Approximate values: calculated results with some random noise added.

The entry for tetragonal Cr<sub>5</sub>B<sub>3</sub>(001) on top of t-HfO<sub>2</sub>(001) (remark: this method failed a lab check: work of separation) records the approximate r2SCAN+rVV10 W<sub>sep</sub> as about 3.1 J m-2.
The table lists the approximate r2SCAN+rVV10 W<sub>sep</sub> for P63/mmc Ti3AlC2(0001) on F-43m LiAlSi(110) (remark: this method failed a lab check: work of separation) as 3.0 J m-2.
[approximate r2SCAN+rVV10] The W<sub>sep</sub> for orthorhombic RbO(011) on top of orthorhombic potassium sulfate (100) is 0.3 J m-2.
Using approximate r2SCAN+rVV10, we find that the W<sub>sep</sub> for zircon-type zirconium silicate (110) on top of cubic antiperovskite Ca<sub>3</sub>PN(100) is about 1.7 J m-2.
Our approximate r2SCAN+rVV10 estimate of the W<sub>sep</sub> for C2/m NbTe2(20-1) on P42/mnm RuO2(100) is about 0.36 J m-2.
Applied to hexagonal niobium nitride (10-10) on top of rhombohedral copper aluminum oxide (01-12) (remark: this method failed a lab check: work of separation), approximate r2SCAN+rVV10 gives the W<sub>sep</sub> as about 2.17 J m-2.
